These calculated values have been blurred a little, so none is exact

[approximate HSE06] α-GaN, C at a Ga site paired with Fe on the Ga site: association energy for C_Ga(+1) + Fe_Ga(-1) → C_Ga–Fe_Ga(0) = 0.83 eV
[approximate HSE06] monoclinic HfO2, H at an interstitial site paired with the H interstitial at nearest-neighbour distance: neutral binding energy = 4.13 eV
[approximate HSE06] beta-Ga2O3 (space group C2/m), single Fe atom replacing Ga immediately neighbouring the F_O substitutional defect: binding energy (positive if they attract) (F_O(+1) + Fe_Ga(0) → F_O–Fe_Ga(+1)) = -0.24 eV
[approximate HSE06] alpha-Al2O3 (space group R-3c), Zn_Al substitutional defect with Zn on the Al sublattice as its nearest neighbour: pair binding energy at total charge -1 = 0.51 eV
[approximate HSE06] monoclinic ZrO2 (space group P21/c), Ga on Zr's site next to Ge on Zr's site (remark: the host may rearrange around Ga_Zr–Ge_Zr(+1)): +1/0 charge-state transition energy above the VBM = 1.07 eV
[approximate HSE06] Hf0.5Zr0.5O2 in hafnia's polar orthorhombic form, with Hf and Zr in alternate (001) planes, 1NN complex of a vacancy on the O sublattice with Sc substituting for Hf: +1/0 ionization level above the VBM = 3.96 eV
[approximate HSE06] 4H-SiC, complex of substitutional Mg on the Si site and P at a site normally held by C at nearest-neighbour separation: location of ε(0/-1) above the valence band edge = 1.28 eV